Machine-learning estimates for known or invented materials (not first-principles results):

the crystalline MnZr/amorphous ZrO2 interface, interfacial oxygen 7 nm⁻² was studied in ML-DFT (r2SCAN) (remark: a learned potential made the glass), where its unrelaxed work of separation equals 3.45 J/m².
Nb3Ni on amorphous Al2O3 with 7 O/nm² between them was studied in ML-DFT (r2SCAN) (remark: a learned potential made the glass), where its unrelaxed work of separation equals 2.15 J/m².